At the ML-r²SCAN level, Mg2Cu2B2Mo2O13 (space group R3) shows a hole eff. mass of 13.9 m_e.